Formula & Symmetry & Method & Bulk modulus [GPa] \\
\hline
Mg$_{3}$O$_{6}$W & R3, rhombohedral & ML-r²SCAN & 156 \\